# Neural-network predictions for materials that may not exist (not calculations)

Crystal & Symmetry & Functional & Stiffness coefficient c$_{66}$ [GPa] \\
\hline
Ba$_{15}$Y$_{16}$Zn$_5$Ag$_4$ & P$\bar{4}$2m & ML-DFT-r2SCAN & 13.6 \\
Sc$_2$MgPdO$_6$ & P2$_1$/c & ML-DFT-r2SCAN & 94.3 \\
Ca3Bi2O7 & I4/mmm & ML-DFT-r2SCAN & 48.9 \\
Ba$_5$Ni$_4$ & C2/m & ML-DFT-r2SCAN & 6.7 \\
ordered InSb$_{0.5}$P$_{0.5}$ & I$\bar{4}$2d & ML-r2SCAN+rVV10 & 36.6 \\
Ag2ZnSiSe4 & I-4 & ML-DFT-r2SCAN & 23.6 \\
Ta$_4$MnNi & I422 & ML-DFT-r2SCAN & 77.3 \\
AlGe$_{2}$U & P4/mmm & ML-DFT-r2SCAN & 69.7 \\
Sc$_9$MnIn$_2$ & P4/mmm & ML-DFT-r2SCAN & 53.8 \\
Pd$_4$Ni$_3$Au & Pmm2 & ML-DFT-r2SCAN & 62.8 \\
Sc5HfAs6 & C2/m & ML-DFT-r2SCAN & 66.2 \\
LaPdIr & P4/nmm & ML-r2SCAN+rVV10 & 42.8 \\